Machine-learning estimates for real and hypothetical materials (not calculations):

According to ML-r2SCAN+rVV10, against HSE06's band edges, Si at the P position (SiP) in InP (F-43m) has a defect's deepest level, from the nearer band edge of 0.263 eV.

At the ML-DFT (r2SCAN) level, PtTa4Cr (P4/mmm) shows an interband ε2 (3 eV) of 17.5.

At the ML-r2SCAN+U level, Mg2TeMo3W5O26 (Aea2) shows a vibrational free energy (600 K) of -46 meV/atom.

According to ML-r2SCAN shifted to the HSE06 gap, Al2TeS2 (P3221) has a direct absorption at 589 nm of 0.0 per μm.

At the ML-r2SCAN+rVV10 level, Ba2MgCu2 (R-3m) shows an interband ε2 (2 eV) of 8.6.

At the ML-r2SCAN+rVV10 shifted to the HSE06 gap level, Tl2ZrF6 (R-3) shows a refractive index at 589 nm (across c) of 1.76.

According to ML-DFT (r2SCAN), Ni6Sn2B (P-62m) has a permittivity at 633 nm (ε2) of 20.4.

According to ML-r2SCAN+U+rVV10 shifted to the HSE06 gap, Se2H14F2Fe2N2O10S2 (P-1) has a Abbe number of 37.8.

At the ML-DFT (r2SCAN) level, ThC2 (C2/c) shows a plasmonic quality −ε1/ε2 at 633 nm of 1.17.

According to ML-DFT (r2SCAN), Ti2ZnAl6 (P63/m) has a lowest plasma frequency of 3.00 eV.

According to ML-r2SCAN shifted to the HSE06 gap, PoBi2TeCl2O6 (P21/m) has an efficiency of an ideal solar cell 0.5 μm thick by direct absorption of 0.6 %.

According to ML-DFT (r2SCAN), CuTaN2 (R-3m) has a mean sound speed of 2.93 km/s.

According to ML-hybrid DFT (HSE06), KPS3F6 (C2/m) has a predicted band gap with spin-orbit coupling of 3.76 eV.

At the ML-DFT (r2SCAN) level, BaCuSi (P213) shows a reflectance (650 nm) of 46.7 %.

At the ML-DFT (r2SCAN) level, In2BrF5 (Pnma) shows a distance to the next conduction band of 1.15 eV.

At the ML-DFT (r2SCAN) level, Zr2NbIn (P4/mmm) shows a reflectance (633 nm) of 50.1 %.